Machine-learning estimates, not calculations

With estimated r²SCAN+rVV10, we obtain for Cmcm ScGe(001) on P-3m1 ZrTe2(0001) a work of separation of 0.8 J/m^2.
Calculations on a film of TiRu(111) [Pm-3m] on K(100) [Im-3m] with estimated r²SCAN+rVV10 yield a work of separation of 1.28 J/m^2.
With estimated r²SCAN+rVV10, we obtain for a film of WC(11-20) [P-6m2] on Ti₃O(10-10) [P-31c] a work of separation of 4.91 J/m^2.
Calculations on a film of ScAs(100) [Fm-3m] on Hf₃Te₂(001) [I4/mmm] with estimated r²SCAN+rVV10 yield a work of separation of 0.56 J/m^2.
With estimated r²SCAN+rVV10, we obtain for Pm-3m Mg3NF3(100) on Fm-3m LaP(100) a work of separation of 1.19 J/m^2.
With estimated r²SCAN+rVV10, we obtain for R-3m MgB9N(0001) on Pnma PbBr2(001) a work of separation of 0.53 J/m^2.
With estimated r²SCAN+rVV10, we obtain for a film of Sr₂Nb₅O₉(001) [P4/mmm] on AgCoO₂(10-10) [P6₃/mmc] (remark: this method failed a lab check: work of separation) a work of separation of 1.36 J/m^2.
With estimated r²SCAN+rVV10, we obtain for CuAu(101) on top of N-terminated TaN(0001) (tungsten carbide structure) (remark: this method has passed no lab check, and failed one on pairs that react) a work of separation of 2.07 J/m^2.
With estimated r²SCAN+rVV10, we obtain for P3121 IrGe4(0001) on Fm-3m Co2MnSi(111) a work of separation of 3.68 J/m^2.
Calculations on a film of LaSe(100) [Fm-3m] on BiF₃(100) [Pnma] with estimated r²SCAN+rVV10 (remark: this method failed a lab check: work of separation) yield a work of separation of 1.22 J/m^2.
With estimated r²SCAN+rVV10, we obtain for a film of HfSiS(001) [P4/nmm] on Sb₂S₃(100) [Pnma] (remark: this method failed a lab check: work of separation) a work of separation of 0.31 J/m^2.
With estimated r²SCAN+rVV10, we obtain for a film of YPd₃(100) [Pm-3m] on Pd₃Sn(111) [Pm-3m] a work of separation of 2.98 J/m^2.
With estimated r²SCAN+rVV10, we obtain for a film of TiTe₂(0001) [P-3m1] on ZnO(0001)B [P6₃mc] (remark: this method failed a lab check: work of separation) a work of separation of 0.61 J/m^2.
Calculations on a film of Ni₃N(0001) [P6₃22] on Ru(0001) [P6₃/mmc] with estimated r²SCAN+rVV10 yield a work of separation of 5.31 J/m^2.
Calculations on a film of ZrSi₂(010) [Cmcm] on WC(11-20) [P-6m2] with estimated r²SCAN+rVV10 yield a work of separation of 4.52 J/m^2.
With estimated r²SCAN+rVV10, we obtain for a film of TbHg(100) [Pm-3m] on Y₂Si₂O₇(110) [C2/m] (remark: this method failed a lab check: work of separation) a work of separation of 1.54 J/m^2.
Calculations on a film of V₃Ge(111) [Pm-3n] on PbI₂(0001) [P6₃mc] with estimated r²SCAN+rVV10 (remark: this method failed a lab check: work of separation) yield a work of separation of 0.99 J/m^2.
Calculations on a film of Nb₄AlC₃(0001) [P6₃/mmc] on InSb(110) [F-43m] with estimated r²SCAN+rVV10 (remark: this method failed a lab check: work of separation) yield a work of separation of 2.33 J/m^2.
Calculations on a film of InF₃(01-12) [R-3c] on LaRhO₃(001) [Pnma] with estimated r²SCAN+rVV10 yield a work of separation of 1.78 J/m^2.
With estimated r²SCAN+rVV10, we obtain for a film of HfB₁₂(111) [Fm-3m] on MgTe(10-10) [P6₃mc] (remark: this method failed a lab check: work of separation) a work of separation of 0.98 J/m^2.
With estimated r²SCAN+rVV10, we obtain for a film of In(101) [I4/mmm] on NbTe₂(20-1) [C2/m] a work of separation of 0.66 J/m^2.
With estimated r²SCAN+rVV10, we obtain for Pm-3n Mo3Ga(100) on P63/mmc Hf(10-10) a work of separation of 5 J/m^2.
Calculations on a film of Pd₂Ge(11-21) [P-62m] on NiS(10-11) [R3m] with estimated r²SCAN+rVV10 yield a work of separation of 1.78 J/m^2.
Calculations on a film of Sr₃GeO(100) [Pnma] on Sc₂S₃(001) [Fddd] with estimated r²SCAN+rVV10 yield a work of separation of 1.47 J/m^2.